We used a machine-learned model to estimate what the named method would give for every value below; these are not calculations or measurements. Some random noise has been added.

In surrogate r2SCAN, the dopant segregation energy (positive if the dopant prefers the semiconductor interior to every interface site) associated with C on the Si sublattice where Pt3In meets Si(110) (remark: an idealized interface) is -0.9 eV.
Evaluating the dopant segregation energy for the TaGe2/Si(110) heterointerface hosting interstitial Nb (remark: an idealized interface) with surrogate r2SCAN gives -2.43 eV.
Based on surrogate r2SCAN, the interfacial segregation energy (energy at the preferred interface site, taking the semiconductor interior as zero) for the Se-on-Si substitution at the Si(110) face beneath a layer of Nb3Rh (remark: an idealized interface) is estimated at about -1.9 eV.
In surrogate r2SCAN, the segregation energy (dopant energy at the best interface site minus that inside the semiconductor) associated with Mg on the Si sublattice at the buried interface of Pd3Pb-covered SiGe(001) (remark: an idealized interface) is about -2.6 eV.
Within surrogate r2SCAN, the interface segregation energy (lowest-energy interface site minus semiconductor bulk site) for a substitutional Ga atom at the interface between GdSi2 (ThSi2 type) and Ge(001) (remark: an idealized interface) comes to -0.5 eV.
The value we adopt for the surrogate r2SCAN dopant segregation energy (positive if the dopant prefers the semiconductor interior to every interface site) of Ga at a site normally held by Si placed at the NbGe2-on-Si(001) interface (remark: an idealized interface) is -0.7 eV.
With the surrogate r2SCAN functional, the segregation energy (best interface site versus semiconductor bulk, negative values favour pile-up) for the Ru interstitial in the interfacial region of PtIn2/Si(001) (remark: an idealized interface) works out to -1.76 eV.
